Rough figures, taken from calculations and perturbed at random

Q: What does approximate HSE06 give for yttrium at a calcium site beside substitutional lanthanum on the calcium sublattice in CaF2 (Fm-3m) (remark: the host may rearrange around La_Ca–Y_Ca(-1); the host may rearrange around La_Ca–Y_Ca(-2); at or just beyond a band edge in HSE06)?
A: The position of the -1/-2 level above the VBM is 9.57 eV.

Task: estimate the approximate HSE06 result for a complex of one Ga atom in place of a host Ge atom and an interstitial H atom at nearest-neighbour separation in Ge-I.
Answer: complex binding energy with E_F at the valence band's top 0.92 eV

Task: estimate the approximate HSE06 result for a complex of substitutional Sr on the Hf sublattice and Ti substituting for Hf in Hf0.5Zr0.5O2 in hafnia's polar orthorhombic form, with Hf and Zr in alternate (001) planes (remark: the host may rearrange around Sr_Hf–Ti_Hf(0)).
Answer: binding energy of the complex formed via Sr_Hf(0) + Ti_Hf(0) → Sr_Hf–Ti_Hf(0) 0.43 eV

Q: What does approximate HSE06 give for the Mg_Zr-Mg_Zr complex in monoclinic ZrO2 (remark: the host may rearrange around Mg_Zr–Mg_Zr(-1))?
A: The energy of the -1/-2 transition below the conduction band bottom is 3.31 eV.